compound	space group	system	method	remark	result
Rb2TcF4Br2	C2/m	-	ML-r2SCAN+rVV10	-	formation energy per atom -2.35 eV per atom
LaV3O9	P21/m	Mn on La's site	ML-r2SCAN with HSE06 band edges	further charges may be stable	charge-state transition level (-1/0) referenced to the VBM 2.05 eV
orthorhombic Ti₅PtSr₂Ba₂O₁₅(100)	Amm2, No. 38	-	ML-r2SCAN	-	surface energy per unit area 1.14 J m-2
Ca	P63/mmc	dilute As solute	ML-r2SCAN	-	solution energy relative to the elemental solute -2.21 eV
V3B2 on c-BN(001)	-	-	ML-r2SCAN	-	interface energy 4.08 J m-2
amorphous W₀.₅₄Zr₀.₄₆ alloy	-	-	ML-r2SCAN	a learned potential made the glass; the modulus is about 15% above a fully relaxed glass's	elastic modulus (E) 112 GPa
Si/Sn₀.₀₉₃₇₅Ge₀.₉₀₆₂₅ interface grown on Ge(110)	-	-	ML-HSE06 + spin-orbit coupling	this method failed a lab check	valence band lineup (first layer measured from the second layer) -0.80 eV
hexagonal AlN(10-10) on a hexagonal Co(0001) substrate, lattice match 2	-	-	ML-r2SCAN+rVV10	this method failed a lab check	work of separation W_sep 2.64 J m-2
a-Sn₀.₃₈Al₀.₃₃B₀.₂₉O₁.₆₉	-	-	ML-r2SCAN	a learned potential made the glass	DC dielectric constant 9.8
orthorhombic Hg₃Cr₄K₂O₁₉	Pbca, No. 61	-	ML-HSE06	-	ε_∞ 3.32
amorphous Ir56La33Hf11 oxide	-	-	ML-r2SCAN	a learned potential made the glass	DC dielectric constant 18.3
triclinic vanadium oxytrifluoride	P1, No. 1	-	ML-r2SCAN+rVV10	-	bulk modulus B 20.7 GPa
Mg₃La/AlN(0001) stack	-	-	ML-r2SCAN	-	interface energy 1.37 J m-2
monoclinic Mg₆Ca₅	C2/m, No. 12	-	ML-r2SCAN	-	bulk modulus B 25.4 GPa
CaHfO₃/BiY₀.₅Al₀.₅O₃ interface grown on LaScO₃(001)	-	-	an ML model of a dielectric-dependent hybrid + spin-orbit coupling	this method failed a lab check	valence band lineup (first layer measured from the second layer) -0.93 eV
trigonal InMgN(0001)	P-3m1, No. 164	-	ML-PBEsol	-	surface energy per unit area 0.37 J m-2
CdLu2S4	I-4	(100) surface	ML-r2SCAN+rVV10	-	ionisation energy 6.29 eV
tetragonal Ni₄CdGe₄	I4/m, No. 87	-	ML-r2SCAN	-	ω_p 3.76 eV
SrGaZrN3	P63mc	-	ML-r2SCAN	-	formation energy per atom -1.22 eV per atom
orthorhombic PbZrO₃(100) on a cubic Cs₂SnCl₆(111) substrate	-	-	ML-r2SCAN+rVV10	this method failed a lab check	work of separation W_sep 0.34 J m-2
1L-WSSe (S side down) in contact with Zn(0001)	-	-	ML-r2SCAN+rVV10 with HSE06 band edges	this method failed a lab check	electron barrier height 0.37 eV
Ca2BiAg2	Amm2	-	ML-r2SCAN	-	ω_p 3.40 eV
P63/mmc Ti2InN(0001) on P42/nmc HfO2(100)	-	-	ML-r2SCAN+rVV10 with HSE06 band edges	this method failed a lab check	electron barrier height 1.19 eV
orthorhombic GeF₂(101) on a TiSi₂(001) [Cmcm] substrate, lattice match 2	-	-	ML-r2SCAN+rVV10	this method failed a lab check	work of separation W_sep 0.96 J m-2
ZnSO4·H2O	C2/c	at 300 K	ML-r2SCAN	-	lattice thermal conductivity without isotope scattering 2.22 W m⁻¹ K⁻¹
orthorhombic ordered Sr₀.₅Ca₁.₅Ge	Pmc2₁, No. 26	Li atom occupying a Sr lattice site (Li_{Sr})	ML-HSE06	further charges may be stable	charge-state transition level (-1/0) referenced to the VBM 0.00 eV
triclinic BeCu₂BTeSe₃	P-1, No. 2	-	ML-HSE06 with spin-orbit coupling	-	predicted band gap 0.04 eV
Eu/In₂AsP(110) stack	-	-	ML-r2SCAN	-	interface energy -3.38 J m-2
amorphous Ni₀.₇₃Ti₀.₂Cu₀.₀₇ alloy	-	-	ML-r2SCAN	a learned potential made the glass	energy of formation ΔE_f -0.18 eV per atom
rhombohedral PtSc₂BaO₆	R3, No. 146	Pt antisite on the Sc site (Pt_{Sc})	ML-HSE06	further charges may be stable	charge-state transition level (0/+1) referenced to the VBM 1.65 eV
β-Ga₁.₂₅Al₀.₇₅O₃/β-In₀.₅Al₁.₅O₃ interface grown on β-Al₀.₅Ga₁.₅O₃(001)	-	-	an ML model of a dielectric-dependent hybrid + spin-orbit coupling	this method failed a lab check	valence band lineup (first layer measured from the second layer) 0.14 eV
BaY2Te4	Cmcm	-	ML-r2SCAN+rVV10	-	bulk modulus B 43.2 GPa